These calculated values have been blurred a little, so none is exact

With approximate r2SCAN, we obtain for C migration by the vacancy mechanism in Al2O3 [R-3c] (corundum, on O's site, paired with a vacancy of O, charge 0) an E_mig for 3D diffusion of 2.48 eV.
Calculations on interstitial Zn (Zn_i) diffusion in α-quartz germanium(IV) oxide [P3121, #152] (q=+2) with approximate HSE06 yield a migration energy barrier along the [0 0 1] direction of 0.13 eV.